| Crystal | Space group | System | Functional | Remark | Result |
|---|---|---|---|---|---|
| monoclinic Th2C2Bi | C2/c, no. 15 | (20-1) surface plane | ML-DFT-r2SCAN | - | work function 3.5 eV |
| RuAl(110) on Si-ended CoSi(111) (FeSi structure) | - | - | ML-r2SCAN+rVV10 | this method failed a lab check | work of separation 3.9 J/m² |